# ML estimates for known or invented materials

Q: What does ML-r²SCAN with HSE06's shift give for a-Ge₁₇Sb₃₂Te₅₁ (remark: a learned potential made the glass; this method failed a lab check)?
A: The predicted Tauc gap is 0.51 eV.

Q: What does ML-r²SCAN with HSE06's shift give for a-Al₀.₆₃Zn₀.₃₇O₀.₆₈₅N₀.₄₂ (remark: a learned potential made the glass; this method failed a lab check)?
A: The predicted Tauc gap is 3.27 eV.

Task: estimate the ML-r²SCAN with HSE06's shift result for a-(In₂O₃)₀.₃₉₁(SnO₂)₀.₄₉₆(Ga₂O₃)₀.₁₁₃ (remark: a learned potential made the glass; this method failed a lab check).
Answer: predicted Tauc gap 2.18 eV

Task: estimate the ML-r²SCAN with HSE06's shift result for amorphous Sb11Ge8S74Se7 (remark: a learned potential made the glass; this method failed a lab check).
Answer: predicted Tauc gap 2.00 eV